Provenance: each value below was estimated by a machine-learned model emulating the named method, and none was calculated or measured. Some random noise has been added.

For the pair binding energy of one Br atom in place of a host O atom with Co on the Cu sublattice as its nearest neighbour in cuprite Cu2O (remark: all defects neutral), estimated HSE06 yields 0.29 eV.
For an interstitial Cr atom immediately neighbouring one Ta atom in an interstitial position in GaAs (F-43m) (remark: all defects neutral), the defect-defect binding energy expected from estimated HSE06 is 1.6 eV.
In estimated HSE06, the binding energy (cost of moving the two defects far apart, all species neutral) associated with the nearest-neighbour configuration of an extra Pd atom between lattice sites and a single Cu atom replacing Si in SiC (P63mc) is about 4.8 eV.
The entry for a single Zr vacancy paired with the Mo_Zr substitutional defect at nearest-neighbour distance in monoclinic ZrO2 records the estimated HSE06 pair binding energy (energy of the isolated neutral defects minus that of the neutral pair) as 2.8 eV.
Turning to α-quartz SiO2 containing interstitial Au and the Ba_Si substitutional defect as nearest neighbours, the estimated HSE06 binding energy (energy released when two neutral defects form a neutral pair) amounts to 4.35 eV.
The estimated HSE06 prediction for the pair binding energy of fluorite CeO2 containing substitutional Sb on the O site and a single Ag atom replacing Ce as nearest neighbours (remark: all defects neutral) is 4.02 eV.
The estimated HSE06 pair stabilization energy (energy saved by combining two neutral defects into a neutral complex) for the nearest-neighbour configuration of one Ru atom in an interstitial position and the Pt_i defect in ZrSiO4 (I41/amd) is about 0.94 eV.
If you need the pair binding energy for bixbyite Sc2O3 with the Sb_O substitutional defect sitting right next to Sc at an interstitial site (remark: all defects neutral), estimated HSE06 gives about 3.2 eV.
Result for a single Pd atom replacing Hf paired with the O monovacancy at nearest-neighbour distance in HfSiO4 (I41/amd), estimated HSE06 level, defect-pair binding energy (all species neutral, positive for attraction): 5.4 eV.
The predicted neutral binding energy (referenced to the two isolated neutral defects, positive if pairing is favoured) for the Bi_N substitutional defect and Bi at a site normally held by N side by side in BN (F-43m), using estimated HSE06, is 0.5 eV.
Modelling Zr on the W sublattice and a vacancy on the Se sublattice side by side in bulk 2H-WSe2 with estimated HSE06, one finds that the pair binding energy (energy of the isolated neutral defects minus that of the neutral pair) is 0.3 eV.
Checked the estimated HSE06 pair stabilization energy (energy saved by combining two neutral defects into a neutral complex) for an interstitial Co atom and As at a site normally held by O in adjacent positions in the HfO2 (Pca21) lattice and got 3.6 eV.
Within the estimated HSE06 approximation, the pair binding energy (energy of the isolated neutral defects minus that of the neutral pair) for θ-Al2O3 containing the Mn_i defect and one Nb atom in an interstitial position as nearest neighbours takes the value 3.08 eV.
Within the estimated HSE06 approximation, the pair binding energy (neutral charge states, negative if unbound) for a single Cd atom replacing Ga with the O-on-Sb substitution as its nearest neighbour in GaSb takes the value 1.68 eV.
Checked the estimated HSE06 defect-defect binding energy for the 1NN complex of an empty Si lattice site with Cu on the Si sublattice in zircon, ZrSiO4 (remark: all defects neutral) and got about 0.2 eV.
Estimated pairwise binding energy for Cl at a site normally held by O paired with the Mn interstitial at nearest-neighbour distance in θ-Al2O3 (remark: all defects neutral) (estimated HSE06): -0.46 eV.
Here the binding energy (neutral pair relative to its separate neutral parts, positive if bound) for GaP (F-43m) containing a single vanadium interstitial and Zr at an interstitial site as nearest neighbours is given by estimated HSE06 as 1.5 eV.
